Estimates, from a fitted model

For each compound: ML-estimated Young's modulus [GPa]; ML-estimated Debye temperature Θ_D [K]; ML-estimated total thermal conductivity [W/(cm K)]
Ba0.36K0.64Fe2As2, 78 270 0.0259
V0.75Ta0.25Te0.99, 82 222 0.0303
C2K2Te, 28.6 200 0.0243
CN4Sc4Ti, 371 795 0.233
Co2HgSb2Zr, 128 264 0.057
PrNi0.9Zn0.1, 46.1 180 0.089
P6_3/mmc B2Ir, 298 439 0.383
PtTaY, 145 228 0.110
Al6P, 104 465 0.342
Ti2AlC0.7N0.3, 280 703 0.297
B3Ce2Ru7, 213 339 0.140
Pb3Sc, 32.3 126 0.223
P63/mmc Ta0.88Au2.12, 177 231 0.293
Ge2Yb, 95 261 0.142
B2O6SrZr, 131 493 0.0486
SrVB4, 330 789 0.135
GeZr2, 214 400 0.284
Rh1.98In0.02O3, 245 488 0.166
Tb2.1Y0.9Al2, 85 254 0.050
Ti0.72Nb0.28C, 492 869 0.361
SeVZr2, 166 339 0.071
LaYb2TaO7, 201 400 0.0220
Pnma Na2Te3, 21.4 157 0.0084
Ba0.42Ni4Sb9.37Sn2.63, 105 253 0.131
Se2Cr3C4N, 91 338 0.059
BiTi3, 106 208 0.062
CuNi12, 216 457 1.36
AlCu0.71Ni0.29, 177 464 0.68
Ge0.99Ga0.01Te, 54 216 0.0194
Hg3MgMo4, 148 254 0.191
CsO1.7765N0.0935, 17.6 141 0.0072
Eu1.98Sm0.02O3, 147 353 0.0382